Estimated by a model fitted to DFT

## Ti5Te4(110) on tetragonal HfO2(001)
ML-estimated r2SCAN+rVV10 results
remark: this method failed a lab check: work of separation
ideal work of separation: 1.02 J m⁻²

## ScNi2(111) on RbLaO2(0001)
ML-estimated r2SCAN+rVV10 results
remark: this method failed a lab check: work of separation
ideal work of separation: 0.49 J m⁻²

## ThNiSn(110) on Ca4P2O(001)
ML-estimated r2SCAN+rVV10 results
ideal work of separation: 1.37 J m⁻²

## Ir(110) on Cu(100)
ML-estimated r2SCAN+rVV10 results
ideal work of separation: 4.16 J m⁻²

## MoP2(010) on LuNbO4(010)
ML-estimated r2SCAN+rVV10 results
remark: this method failed a lab check: work of separation
ideal work of separation: 0.31 J m⁻²

## Pd3Te2(110) on α-W(110)
ML-estimated r2SCAN+rVV10 results
ideal work of separation: 3.83 J m⁻²

## Ta(110) on BaCl2(001)
ML-estimated r2SCAN+rVV10 results
remark: this method failed a lab check: work of separation
ideal work of separation: 0.69 J m⁻²

## HfH2(112) on Ag(110)
ML-estimated r2SCAN+rVV10 results
ideal work of separation: 1.98 J m⁻²

## Cu(100) on TiAl3(001)
ML-estimated r2SCAN+rVV10 results
ideal work of separation: 3.35 J m⁻²

## P-6m2 WC(10-10) on Cmcm SrSn(001)
ML-estimated r2SCAN+rVV10 results
ideal work of separation: 1.84 J m⁻²

## Mo3Si(110) on W2C(010)
ML-estimated r2SCAN+rVV10 results
ideal work of separation: 5.74 J m⁻²

## Pd4S(100) on SiO2(101) (P4_12_12)
ML-estimated r2SCAN+rVV10 results
remark: this method failed a lab check: work of separation
ideal work of separation: 2.15 J m⁻²

## BeSe(110) on hexagonal CdSe(11-20)
ML-estimated r2SCAN+rVV10 results
ideal work of separation: 0.2 J m⁻²

## I4/mcm Hf2Ge(101) on P63/mmc PtSb(10-10)
ML-estimated r2SCAN+rVV10 results
ideal work of separation: 2.35 J m⁻²

## Pb2ZrTiO6(100) [perovskite (110)] on SnO2(100)
ML-estimated r2SCAN+rVV10 results
ideal work of separation: 2.3 J m⁻²

## HfIr3(111) on InSb(111)A
ML-estimated r2SCAN+rVV10 results
remark: this method failed a lab check: work of separation
ideal work of separation: 2.52 J m⁻²

## LaSb(100) on CdCN2(01-12)
ML-estimated r2SCAN+rVV10 results
remark: this method failed a lab check: work of separation
ideal work of separation: 0.77 J m⁻²

## TaSe3(001) on Ca3BiN(110)
ML-estimated r2SCAN+rVV10 results
remark: this method failed a lab check: work of separation
ideal work of separation: 1.11 J m⁻²

## Rh2P(111) on trigonal La2O3(01-11)
ML-estimated r2SCAN+rVV10 results
remark: this method failed a lab check: work of separation
ideal work of separation: 1.14 J m⁻²

## TiTc(111) on tetragonal MoO2(101)
ML-estimated r2SCAN+rVV10 results
ideal work of separation: 4.08 J m⁻²

## LaMg2(100) on ZnAl2Te4(100)
ML-estimated r2SCAN+rVV10 results
remark: this method failed a lab check: work of separation
ideal work of separation: 1.57 J m⁻²

## Pb(111) on LaGaO3(120) (orthorhombic perovskite structure)
ML-estimated r2SCAN+rVV10 results
remark: this method failed a lab check: a work of adhesion's change between two substrates
ideal work of separation: 0.65 J m⁻²

## LaZn(100) on Cu3NbSe4(100)
ML-estimated r2SCAN+rVV10 results
remark: this method failed a lab check: work of separation
ideal work of separation: 1.85 J m⁻²

## Sb2Te(0001) on Mo(111)
ML-estimated r2SCAN+rVV10 results
ideal work of separation: 2.91 J m⁻²